Surrogate-model predictions

crystal & method & remark & result \\
\hline
orthorhombic Mo$_2$C(111)/cubic Fe(110) interface & estimated r2SCAN+rVV10 & - & work of separation (WoS) 4 J/m2 \\
cubic HfN(100)/CsCl-type NdHg(110) interface & estimated r2SCAN+rVV10 & - & work of separation (WoS) 1.82 J/m2 \\
tetragonal W$_5$Si$_3$(110)/tetragonal Nb$_5$Si$_3$(110) interface & estimated r2SCAN+rVV10 & - & work of separation (WoS) 5.77 J/m2 \\
Tl(0001) on top of CaZrO$_3$(001) & estimated r2SCAN+rVV10 & this method failed a lab check: a work of adhesion's change between two substrates & interfacial cleavage energy 0.52 J/m2 \\
Pt3Sn(111) on HfC(110) (rock salt structure) & estimated r2SCAN+rVV10 & this method has passed no lab check, and failed one on pairs that react & interfacial cleavage energy 4.09 J/m2 \\
Ru(0001) on top of RhSi(001) & estimated r2SCAN+rVV10 & this method has passed no lab check, and failed one on pairs that react & interfacial cleavage energy 4.17 J/m2 \\
cubic rubidium hexachloroplatinate (111) covered by cubic Mo3Ge(111) & estimated r2SCAN+rVV10 & this method failed a lab check: work of separation & work of separation (WoS) 1.7 J/m2 \\
R-3m Sb(01-15) on P-6m2 GaSe(0001) & estimated r2SCAN+rVV10 & this method failed a lab check: work of separation & work of separation (WoS) 0.18 J/m2 \\